Formula, Space group, Case, Method, Δμ_tot [Bohr magnetons]
ZnCdTe2, P-4m2, "neutral Zn vacancy, Zn-rich", ML-r2SCAN+rVV10, 0.00
KGaO₂, No. 33, "neutral vacant O site (Va_O), O-rich", ML-DFT-r2SCAN, -0.01
YNi₂, No. 74, "neutral vacant Y site (Va_Y), Y-rich", ML-DFT-r2SCAN, 0.00
AgMg2InTe4, I-42m, "neutral In vacancy, In-rich", ML-r2SCAN+rVV10, 1.12
LaCTeO₅, No. 160, "neutral vacant Te site (Va_Te), Te-rich", ML-DFT-r2SCAN, 0.04
BeGeN₂, No. 33, "neutral vacant Be site (Va_Be), Be-rich", ML-DFT-r2SCAN, 2.04
ZrSrF6, P2/c, "neutral F vacancy, F-rich", ML-r2SCAN+rVV10, 1.01
BaIn(EuO₃)F₂, No. 176, "neutral vacant O site (Va_O), O-rich", ML-DFT-r2SCAN, 0.17
Sc₂TiO₂, No. 139, "neutral vacant Ti site (Va_Ti), Ti-rich", ML-DFT-r2SCAN, 0.87
Zr₅As₆, No. 12, "neutral vacant Zr site (Va_Zr), Zr-rich", ML-DFT-r2SCAN, 0.01
Sr₇Zr₂SiO₁₃, No. 15, "neutral vacant Sr site (Va_Sr), Sr-rich", ML-DFT-r2SCAN, 1.62
YHg2O4, C2/c, "neutral O vacancy, O-rich", ML-DFT-r2SCAN, 0.00